Surrogate-model predictions

Pm-3m NiAl(110) on R-3m RbSmO2(10-14) | estimated r2SCAN+rVV10 (remark: this method failed a lab check: work of separation) | work of separation 0.83 J/m²
film of orthorhombic Nb3B4(001) on orthorhombic ZnSiN2(010) | estimated r2SCAN+rVV10 (remark: this method failed a lab check: work of separation) | work of separation 2.87 J/m²
film of orthorhombic PtSi(101) on monoclinic HfSe3(001) | estimated r2SCAN+rVV10 (remark: this method failed a lab check: work of separation) | work of separation 0.86 J/m²
V(110) on Li2O(110) (antifluorite structure) | estimated r2SCAN+rVV10 (remark: this method failed a lab check: a work of adhesion's change between two substrates) | work of separation 1.59 J/m²
film of tetragonal MoSi2(110) on cubic CsHgF3(100) | estimated r2SCAN+rVV10 (remark: this method failed a lab check: work of separation) | work of separation 2.14 J/m²
P6/mmm YSi2(11-20) on Pm-3m HoRh(111) | estimated r2SCAN+rVV10 | work of separation 3.21 J/m²
film of hexagonal AgCoO2(0001) on orthorhombic SiS2(100) | estimated r2SCAN+rVV10 | work of separation 0.62 J/m²
film of orthorhombic YGe(111) on tetragonal MgSb2O6(101) | estimated r2SCAN+rVV10 (remark: this method failed a lab check: work of separation) | work of separation 2.29 J/m²